Machine-learning estimates for possibly hypothetical materials.

crystal & space group & case & functional & remark & result \\
\hline
Sn & I41/amd & dilute Rh solute & ML-DFT-r2SCAN & - & solution energy E$_{sol}$ (elemental solute reference) -0.4 eV \\
β-Al$_{0.75}$In$_{0.25}$GaO$_{3}$/β-AlScO$_{3}$ interface, coherently strained to (010)-oriented β-Ga$_{2}$O$_{3}$ & - & - & an ML model of a dielectric-dependent hybrid+SOC & this method failed a lab check & hole barrier from β-Al$_{0.75}$In$_{0.25}$GaO$_{3}$ into β-AlScO$_{3}$ 0.0 eV \\
U$_{6}$TeP$_{2}$SeS$_{2}$ & P6$_{3}$/mmc, no. 194 & - & ML-r2SCAN+rVV10 & - & ħω_p 1.6 eV \\
Ba4TeSe3 & R-3m & - & ML-r2SCAN+rVV10 & - & effective hole mass 0.8 m₀ \\
Pt$_{9}$Ga$_{3}$B$_{4}$ & P$\bar{6}$2c, no. 190 & neutral vacant platinum site, in the platinum-rich limit & ML-DFT-r2SCAN & - & formation energy E$_{f}$ 0.9 eV \\
a-La-Sr-O-N (cation ratio La:Sr = 95:5, N/(N+O) = 0.13) & - & - & an ML model of a learned potential & - & density (d) 5.6 g/cm^3 \\
TbNi₃Ga₂ & P6/mmm & - & ML-DFT-r2SCAN & - & compression modulus 142 GPa \\
HfO$_{2}$ covered by Ba$_{3}$Re & - & - & ML-DFT-r2SCAN & a learned potential made the glass & unrelaxed interfacial separation energy per unit area 2.4 J/m^2 \\
KNaTiF$_{6}$ & P312, no. 149 & - & ML-r2SCAN and HSE06 & - & static relative permittivity 5.8 \\
CsCdHfPSe$_{2}$ & Cmcm, no. 63 & (023) face, from the bulk band edges & ML-DFT-r2SCAN & - & IP 4.0 eV \\
Ra$_{2}$AmF$_{8}$ & C2/m, no. 12 & Va$_\text{Am}$ migration, ion charge: 2, path: the easiest & ML-r2SCAN on a learned potential's paths & - & migration barrier 2.4 eV \\
Zr$_{3}$PtO & Cmcm, no. 63 & - & ML-DFT-r2SCAN & - & rigidity modulus 71 GPa \\
ZrO$_{2}$ covered by Ga$_{3}$Al, with 7 O/nm² at the interface & - & - & ML-DFT-r2SCAN & a learned potential made the glass; this method failed a lab check & effective metal work function 4.0 eV \\
CuPd(110) on β-silicon nitride-type Si$_{3}$N$_{4}$(10$\bar{1}$0) & - & - & ML-r2SCAN+rVV10 with HSE06 band edges & - & Schottky barrier to the conduction band 3.9 eV \\
Rh(110)–monolayer Bi$_{2}$Se$_{3}$ interface & - & - & ML-r2SCAN+rVV10 with HSE06 band edges & this method failed a lab check & Schottky barrier to the conduction band -0.5 eV \\
Mo & - & Mg at infinite dilution & ML-DFT-r2SCAN & - & solution energy E$_{sol}$ (elemental solute reference) 0.8 eV \\
PdO & P4$_{2}$/m, no. 84 & palladium interstitial migration, ion charge: 2, path: the easiest & ML-HSE06 on a learned potential's paths & - & migration barrier 0.5 eV \\
Fr$_{2}$HfI$_{6}$ & Fm$\bar{3}$m, no. 225 & (111) face, from the bulk band edges & ML-r2SCAN+rVV10 & - & IP 5.8 eV \\
Ba$_{14}$In$_{21}$GaTe$_{21}$Se$_{20}$ & P$\bar{1}$, no. 2 & - & ML-r2SCAN+rVV10 & - & estimated band gap 1.1 eV \\
Mg$_{2}$TiSn$_{2}$Se$_{8}$ & P2$_{1}$2$_{1}$2$_{1}$, no. 19 & - & ML-DFT-r2SCAN & - & rigidity modulus 19 GPa \\
Mn & P4$_{1}$32, no. 213 & Zn at infinite dilution & ML-DFT-r2SCAN & - & solution energy E$_{sol}$ (elemental solute reference) -0.2 eV \\
amorphous Ge69Li21W10 oxide & - & - & ML-r2SCAN with HSE06's shift & a learned potential made the glass; this method failed a lab check & estimated Tauc gap energy E$_{T}$ 4.6 eV \\
RbDyO$_{2}$(10$\bar{1}$4) with a Mg$_{2}$NF(001) overlayer & - & - & ML-r2SCAN+rVV10 with HSE06 band edges & 4f levels left out & hole barrier from Mg$_{2}$NF into RbDyO$_{2}$ 1.5 eV \\
a-SiO$_{2}$/a-HfO$_{2}$ heterostructure with a ternary oxide interlayer of 75 cation% Al and 25 cation% Sn & - & - & ML-DFT-r2SCAN & a learned potential made the glass; this method failed a lab check; the HfO2 is largely crystalline & ΔV$_{th}$ 0.09 V \\